Machine-learning estimates, not calculations

Within surrogate HSE06 hybrid DFT, Hf-site Cd next to Hf-site Si in ferroelectric orthorhombic HfO<sub>2</sub> is found to have an E<sub>bind</sub> (positive if bound) for neutral pair from neutral constituents of 1.08 eV.